# Machine-learning estimates for known or invented materials (not calculations)

* Zr5Si3/AlGaN2(000-1) interface: ML-r2SCAN meta-GGA interfacial energy 0.39 J/m²
* CaBi2 on AlGaSb2(001): ML-r2SCAN meta-GGA interfacial energy -0.19 J/m²